Estimated by a model fitted to DFT

film of YGe(001) on AgCuS(100) / surrogate r2SCAN+rVV10 (remark: this method failed a lab check: work of separation) / work of separation 1.75 J/m²
film of PdSi(101) on Cu2MgSiSe4(010) / surrogate r2SCAN+rVV10 (remark: this method failed a lab check: work of separation) / work of separation 1.01 J/m²
P-4m2 Si3Ge(112) [diamond structure (110)] on P63mc GaN(11-20) / surrogate r2SCAN+rVV10 / work of separation 2.38 J/m²
film of Ti2Se(110) on TiSe2(0001) / surrogate r2SCAN+rVV10 / work of separation 2.32 J/m²
film of DyH2(111) on Pd3Sn(111) / surrogate r2SCAN+rVV10 / work of separation 2.33 J/m²
film of PmPo(100) on Mg2PN3(100) / surrogate r2SCAN+rVV10 (remark: this method failed a lab check: work of separation) / work of separation 0.74 J/m²
film of YPtSb(110) on BeSe(110) / surrogate r2SCAN+rVV10 / work of separation 0.68 J/m²
film of LaSe(100) on Sb2Se3(100) / surrogate r2SCAN+rVV10 (remark: this method failed a lab check: work of separation) / work of separation 1.03 J/m²
film of Al(111) on MgMoN2(0001) / surrogate r2SCAN+rVV10 (remark: this method failed a lab check: work of separation) / work of separation 1.55 J/m²
film of SiC2N4(100) on CuGaO2(01-12) / surrogate r2SCAN+rVV10 / work of separation 0.94 J/m²
film of LaH2(111) on Fe3C(110) / surrogate r2SCAN+rVV10 / work of separation 1.81 J/m²
film of Co2FeSi(111) on Pd(110) / surrogate r2SCAN+rVV10 / work of separation 4.52 J/m²